Estimates, from a fitted model

For each compound: ML-estimated θ_D [K]; ML-estimated polycrystalline shear modulus [gigapascals]; ML-estimated atomic volume Ω [Å³/atom]
BaTlP4 | 224, 20.4, 25.6
P42/nmc Eu2HfSe6 | 196, 25.3, 24.7
F2 | 157, 3.52, 15.15
Ge4H3O2N2Cl | 276, 15.9, 15.21
Mg5FeSb2 | 286, 30.1, 21.2
BaNiP | 267, 32.4, 22.3
Ca2AgOs3F17 | 231, 14.6, 14.72
I4/mmm PrNi2As0.35Ge1.65 | 326, 49.9, 16.62
Pt2Al5Pb | 294, 48.2, 17.61
Pr0.9016Gd0.0784Sb0.81Te1.21 | 215, 31.0, 30.0
LiFe6Sn4 | 322, 49.4, 15.88
CsBe2I5 | 115, 6.2, 38.7
Yb0.06Y0.94Ni2 | 305, 46.8, 15.42
DySbPd | 266, 46.1, 22.9
HfV2In | 294, 63, 17.34
LaGa5 | 309, 38.1, 20.4